Within ML-r²SCAN+rVV10, ZnGa2HfS6 (#15) is found to have a K0 of 58 GPa. Ag vacancy diffusion in BaTbAgTe3 (#63) (ion charge: 1, path: the easiest) was studied in ML-HSE06 on a learned potential's paths, where its diffusion barrier equals 1.41 eV. BaLaCrO4 (#107) was studied in ML-r²SCAN+U (remark: without LO-TO splitting), where its highest-frequency Γ mode without LO–TO splitting equals 594 cm⁻¹. melt-quenched amorphous TePOx (Te:P = 68:32) was studied in ML-r²SCAN+rVV10 (remark: a learned potential made the glass), where its dens. equals 4.83 g/cm³. V4CrRu5 (P4/mmm) was studied in ML-DFT-r2SCAN, where its predicted VBM–CBM gap equals 0.00 eV. The (10-10) surface of NaAgSc2O4 (P-3m1) was studied in ML-r²SCAN+rVV10, where its surface energy equals 1.10 J/m². La3Nb8In3Ag3Sn6 (#6) was studied in ML-DFT-r2SCAN, where its ωp equals 1.79 eV. Within ML-DFT-r2SCAN, CaNiSc4O8 (#198) is found to have a formation energy from the elements of -3.34 eV per atom.